Calculated results with some random noise added

Formula & Space group & System & Method & Result \\
\hline
monoclinic HfO$_2$ & P2$_1$/c & carbon substitutional on oxygen complexed with interstitial lithium & approximate HSE06 & binding energy (positive if they attract) (C_O(-2) + Li_i(+1) → C_O–Li_i(-1)) 0.52 eV \\
alpha-Al$_2$O$_3$ & - & hafnium substitutional on aluminum complexed with a magnesium substitutional on aluminum & approximate HSE06 & binding energy (positive if they attract) (Hf_Al(+1) + Mg_Al(-1) → Hf_Al–Mg_Al(0)) 0.01 eV \\